Estimated by a model fitted to DFT

estimated r²SCAN+rVV10 predicts that Fm-3m Ac(110) on top of Pnma LaFeO3(100) (remark: this method failed a lab check: work of separation) has a work of separation of 1.69 J/m².

estimated r²SCAN+rVV10 gives Au(111)/SiO2(100) (rutile structure) (remark: this method failed a lab check: a work of adhesion's change between two substrates) a work of separation of 0.39 J/m².

estimated r²SCAN+rVV10 gives I4/mcm Pt3Ge(101) on top of Fd-3m Ge(100) (remark: this method failed a lab check: work of separation) a work of separation of 2.45 J/m².

estimated r²SCAN+rVV10 predicts that Pm-3m LuMg(110) on top of F-43m TmNiSb(110) (remark: this method failed a lab check: work of separation) has a work of separation of 2.38 J/m².

estimated r²SCAN+rVV10 predicts that P63/mmc Zr(10-10) on top of I41md TaP(101) has a work of separation of 4.32 J/m².

estimated r²SCAN+rVV10 gives Fm-3m Ag(111) on top of Fm-3m Co2MnSi(110) a work of separation of 2.58 J/m².

estimated r²SCAN+rVV10 predicts that Pnma HfSi(110) on top of P4/mmm CoPt(001) has a work of separation of 4.59 J/m².

estimated r²SCAN+rVV10 gives I-42d ZnSnSb2(100) on top of R-3m KLaS2(10-14) a work of separation of 0.3 J/m².